Surrogate-model predictions for real and hypothetical materials (not first-principles results)

ML-r2SCAN with HSE06 band edges run on Sr2PtSnO6 [P21/c], Pt on Sr's site (remark: further charges may be stable) finished: (+1/0) level relative to the valence band maximum = 0.90 eV
ML-hybrid DFT (HSE06) run on SrBi2B4O10 [P2_1/c], antisite bismuth on the strontium sublattice (Bi_Sr) (remark: further charges may be stable) finished: (+1/0) level relative to the valence band maximum = 3.27 eV
ML-hybrid DFT (HSE06) run on CuC2N3 [Cmcm], cadmium-for-copper substitution (Cd_Cu) (remark: further charges may be stable) finished: (+1/0) level relative to the valence band maximum = 2.45 eV
ML-hybrid DFT (HSE06) run on Sr8ZrV6O25 [P2_1/c], antisite oxygen on the vanadium sublattice (O_V) (remark: further charges may be stable) finished: (+1/0) level relative to the valence band maximum = 1.77 eV